ML-DFT (r2SCAN) predicts that a neutral vacant chromium site (Va_Cr) in CrCo5Al6 (Cmmm) (Cr-rich conditions) has a defect formation energy of 0.67 eV.

ML-DFT (r2SCAN) gives a neutral lattice vacancy (Va_Ti) in fcc Ti (Ti-rich conditions) a defect formation energy of 1.99 eV.

ML-DFT (r2SCAN) gives a neutral vacant sulfur site (Va_S) in Y2Cu2S5 (Pnma) (S-rich conditions) a defect formation energy of 1.51 eV.

ML-DFT (r2SCAN) predicts that a neutral vacant carbon site (Va_C) in Zr3GaC (Cmcm) (C-rich conditions) has a defect formation energy of 3.03 eV.

ML-DFT (r2SCAN) gives a neutral vacant rhodium site (Va_Rh) in La2Zr6In14Rh3 (Pma2) (Rh-rich conditions) a defect formation energy of 2.07 eV.

ML-DFT (r2SCAN) gives a neutral Ag vacancy in Li3Ag4Cd6In7O20 (I-4) (Ag-rich) a defect formation energy of 0.75 eV.

ML-DFT (r2SCAN) gives a neutral vacant nitrogen site (Va_N) in Li3MgScTiN4 (Cm) (N-rich conditions) a defect formation energy of 4.14 eV.

ML-DFT (r2SCAN) predicts that a neutral vacant silicon site (Va_Si) in VTcSi (P-62m) (Si-rich conditions) has a defect formation energy of 3.08 eV.

ML-r2SCAN+U gives a neutral vacant oxygen site (Va_O) in LaCoRuO6 (P312) (O-rich conditions) a defect formation energy of 1.85 eV.

ML-DFT (r2SCAN) predicts that a neutral vacant aluminum site (Va_Al) in LiAl3As2Se2 (P-4m2) (Al-rich conditions) has a defect formation energy of 4.61 eV.

ML-r2SCAN+rVV10 predicts that a neutral vacant sulfur site (Va_S) in SnGe2SeS2 (R3m) (S-rich conditions) has a defect formation energy of 2.07 eV.

ML-r2SCAN+rVV10 predicts that a neutral vacant tellurium site (Va_Te) in Cs9SmTe6 (I4/m) (Te-rich conditions) has a defect formation energy of 4.14 eV.

ML-DFT (r2SCAN) gives a neutral vacant nickel site (Va_Ni) in MgNiIn5 (P4/mmm) (Ni-rich conditions) a defect formation energy of 0.50 eV.

ML-r2SCAN+U predicts that a neutral vacant oxygen site (Va_O) in Hf4Ti3TeO13 (R3m) (O-rich conditions) has a defect formation energy of 5.42 eV.

ML-DFT (r2SCAN) gives a neutral vacant titanium site (Va_Ti) in Ba8ZrTi7O24 (I4mm) (Ti-rich conditions) a defect formation energy of 13.67 eV.

ML-DFT (r2SCAN) gives a neutral vacant arsenic site (Va_As) in Mn4MoAs5 (I4/m) (As-rich conditions) a defect formation energy of 1.82 eV.